Estimates, from a fitted model

Columns: ML-estimated static relative permittivity; ML-estimated total thermal conductivity [W/m·K]; ML-estimated rigidity modulus [GPa]; ML-estimated Debye characteristic temperature [K]; ML-estimated band gap [electron-volts]
Ba₂NiGe₂O₇ = 9.0 2.6 36.9 360 4.14
CrFeH8O8 (space group P21/c) = 8.2 2.0 19.2 420 2.25
Ca₃CrO₆ = 10.8 3.6 33.1 440 1.83
Ba₂MgGe₂S₇ = 9.0 1.1 17.8 250 3.20
Sc₀.₁₃Al₀.₈₇N = 11.8 9 105 850 5.45
Ta4SnC4S14 = 17.3 2.2 15.7 210 1.50
Ga₂SnCl₆O = 8.4 0.75 7.7 170 4.26
La₄N₂O₃ (space group Pnnm) = 31.5 2.0 45.4 310 2.14
CsZnP₃O₉ = 5.6 1.6 23.2 340 7.12
Fe₃Si₂Br₉Cl₈ = 5.1 1.2 5.7 140 2.24
SmMn₆BPt₃S₁₅ = 15.7 1.6 26.0 270 1.15
InTiTaO₆ (space group Pbcn) = 32.6 4.1 88 500 3.55
lutetium(III) selenide = 13.8 3.1 28.7 220 2.41
rhodium(III) bromide = 6.4 2.0 13.4 160 1.50
Ti0.25Zr0.25Hf0.25Si0.25Cl0.83O1.17 = 12.2 1.9 30.2 310 1.96
Rb₆PrCl₉ = 6.0 0.68 7.6 160 6.64
Mg₂BN₂Br = 7.1 5.0 28.9 390 4.56
BaVCO₄ = 10.7 2.3 33.8 360 1.98
AlGa₄BO₉ = 9.8 3.9 70 570 5.43
HoInO₃ = 12.3 10 65 410 3.72
Ca₃Zn₂NF₇ = 11.8 1.5 35.2 410 5.39
CeRuHfO₆ (space group Pnma) = 29.1 3.7 67 420 1.30
SrMn₂(SeS₃)₄ = 9.7 1.3 11.7 210 1.91
Be₄ErB₃O₁₀ = 7.8 4.9 77 700 7.05
Sm₂MgO₄ = 21.9 3.0 80 460 5.15
rubidium tetrabromopalladate = 4.96 1.0 6.4 130 1.78
Sr₃LaSb₃O₁₂ = 14.8 1.8 68 450 4.26
barium lutetium tantalate = 32.4 3.8 92 420 4.54
Mg₁.₂Mn₀.₈W₃O₈ = 14.1 4.4 75 420 1.17
La2HfCuO6 = 23.3 2.9 67 370 1.96
Ti₃Fe₂O₉ = 25.8 4.7 77 610 2.05
SrZr₂F₁₀ = 6.8 1.8 23.0 310 8.36